Estimated by a model fitted to DFT

Q: What does surrogate HSE06 give for the (Sn(C) + B(Si)) complex in 4H-silicon carbide (remark: shallow levels aren't counted)?
A: The transition level above valence band (0/-1) is 1.56 eV.

Q: What does ML-HSE06 give for the (N(O) + C(Zr)) complex in monoclinic HZO (space group Pc) (ordered alloy structure) (remark: shallow levels aren't counted)?
A: The transition level above valence band (-1/-3) is 4.63 eV.

Q: What does surrogate HSE06 give for the (Se(O) + In(Ge)) complex in α-quartz germanium oxide (space group P3₁21)?
A: The binding energy (positive if they attract) (In_Ge(-1) + Se_O(+1) → In_Ge–Se_O(0)) is 1.46 eV.

Q: What does surrogate r2SCAN give for vacancy-mediated carbon diffusion on the oxygen sublattice in β-gallia (q = -2)?
A: The migration barrier is 3.58 eV.

Task: estimate the estimated HSE06 result for the (Clᵢ + Mo(Zn)) complex in wurtzite zinc(II) oxide.
Answer: binding energy (positive if they attract) (between neutral defects) 0.17 eV

Task: estimate the surrogate HSE06 result for the (La(Ti) + Hf(Ti)) complex in anatase titania.
Answer: binding energy (positive if they attract) (Hf_Ti(0) + La_Ti(+2) → Hf_Ti–La_Ti(+2)) -0.02 eV

Q: What does ML-estimated r2SCAN give for migration of the tungsten interstitial in bixbyite scandium(III) oxide (q = +2)?
A: The migration barrier is 2.31 eV.

Task: estimate the ML-estimated HSE06 result for the (Niᵢ + Li(Hf)) complex in ferroelectric orthorhombic hafnium dioxide (remark: shallow levels aren't counted).
Answer: transition level above valence band (-4/-5) 6.01 eV

Q: What does surrogate HSE06 give for the (Si(Al) + Re(Al)) complex in 2H-aluminum nitride?
A: The binding energy (positive if they attract) (Re_Al(0) + Si_Al(+1) → Re_Al–Si_Al(+1)) is 0.15 eV.

Q: What does ML-predicted HSE06 give for the (Nᵢ + Y(Zn)) complex in sphalerite zinc telluride (remark: shallow levels aren't counted)?
A: The transition level below conduction band (+1/0) is 2.12 eV.

Q: What does ML-estimated r2SCAN give for C migration by the vacancy mechanism in GaP (space group F-43m) (zinc-blende, on P's site, paired with a vacancy of P, charge -2)?
A: The migration barrier is 2.68 eV.

Task: estimate the ML-HSE06 result for Si on Ca's site next to Ti on Ca's site in CaF2 (space group Fm-3m) (remark: shallow levels aren't counted).
Answer: transition level below conduction band (0/-2) 1.06 eV